Estimates for ideal, clean interfaces

surrogate r2SCAN+rVV10 run on R3m Sb2TeSe2(0001) on I41/amd LuVO4(100) finished: work of separation = 0.3 J/m²
surrogate r2SCAN+rVV10 run on Cmcm TaB(001) on R-3c GaF3(0001) (remark: this method failed a lab check: work of separation) finished: work of separation = 2.9 J/m²
surrogate r2SCAN+rVV10 run on PdTe (10-11)/TaSi2 (0001) interface finished: work of separation = 2.7 J/m²
surrogate r2SCAN+rVV10 run on SmRh (111)/ThRh3 (111) interface finished: work of separation = 3.5 J/m²
surrogate r2SCAN+rVV10 run on VN (100)/YbPd (110) interface finished: work of separation = 1.8 J/m²
surrogate r2SCAN+rVV10 run on Ta2N (10-10)/Pm (0001) interface finished: work of separation = 3 J/m²
surrogate r2SCAN+rVV10 run on Cs2PtC2 (11-20)/GaF3 (01-12) interface finished: work of separation = 0.9 J/m²
surrogate r2SCAN+rVV10 run on Pt (110)/δ-NbN (100) interface finished: work of separation = 3.3 J/m²
surrogate r2SCAN+rVV10 run on Lu2WO6 (001)/SrTiO3 (100) interface finished: work of separation = 1.8 J/m²
surrogate r2SCAN+rVV10 run on TaAs (001)/YB4 (001) interface finished: work of separation = 3.3 J/m²
surrogate r2SCAN+rVV10 run on TiC (100)/NbRu (111) interface finished: work of separation = 3.5 J/m²
surrogate r2SCAN+rVV10 run on bcc W (100)/CdSiAs2 (110) interface (remark: this method failed a lab check: work of separation) finished: work of separation = 3.4 J/m²